The (011) surface of LaIrGe2 [Cmcm] was studied in ML-DFT (r2SCAN), where its surface formation energy equals 1.21 J/m2. Within ML-r2SCAN+rVV10 with HSE06 band edges, a film of bismuth oxyiodide (001) on cadmium telluride (110) is found to have an E_v(BiOI) - E_v(CdTe) of -1.56 eV. Within ML-DFT (r2SCAN), amorphous CoNbSiB (atomic ratio Co:Nb:Si:B = 36:5:36:23) (remark: a learned potential made the glass) is found to have a mass density of 6.15 g/cm^3. Within ML-r2SCAN+rVV10, the yttrium(0001)/potassium bromide (110) (rock salt structure) interface (remark: this method failed a lab check) is found to have an interfacial cleavage energy of 0.53 J/m2. Within an ML model of a dielectric-dependent hybrid with spin–orbit coupling, strontium titanate/CaZr0.5Ti0.5O3, coherently strained to (001)-oriented LaLuO3 (remark: this method failed a lab check) is found to have an E_v(SrTiO3) - E_v(CaZr0.5Ti0.5O3) of 0.60 eV. Within ML-HSE06 with spin–orbit coupling, In0.5Ga0.5As/aluminum antimonide, coherently strained to (001)-oriented InAs0.5P0.5 (remark: this method failed a lab check) is found to have an E_v(In0.5Ga0.5As) - E_v(AlSb) of -0.25 eV. the titanium nitride (001)/ditantalum silicide (112) (CuAl2 structure) interface was studied in ML-r2SCAN+rVV10 (remark: this method failed a lab check), where its interfacial cleavage energy equals 2.49 J/m2. Within ML-DFT (r2SCAN), amorphous Si75Mg25 oxide (remark: a learned potential made the glass) is found to have an estimated band gap including tail states of 4.46 eV.